Estimated by a model fitted to DFT

## 4H-CSi, O_C-Sc_Si
ML-predicted HSE results
remark: shallow levels aren't counted
trap depth Ec − Et (+/0): 0.62 eV

## θ-Al₂O₃, In_Al-K_Al
estimated HSE results
remark: shallow levels aren't counted
trap depth Ec − Et (-/2-): 4.59 eV